Formula, Symmetry, Functional, Predicted band gap with spin-orbit coupling [eV]
InK₄Te₈, Amm2, ML-r2SCAN+rVV10, 0.41